Estimates for ideal, clean interfaces

[ML-predicted r²SCAN+rVV10] Pnnm OsP2(010) on I41/a CaZnF4(101): work of separation (WoS) = 0.9 J/m²
[ML-predicted r²SCAN+rVV10] Ti2C(111) on HgIn(10-14): work of separation (WoS) = 2.8 J/m²
[ML-predicted r²SCAN+rVV10] Mg(10-10) on ZrS2(0001) (remark: this method failed a lab check: work of separation): work of separation (WoS) = 0.9 J/m²
[ML-predicted r²SCAN+rVV10] P4/mmm MnIr(110) on Pm-3m K3AuO(110) (remark: this method failed a lab check: work of separation): work of separation (WoS) = 0.6 J/m²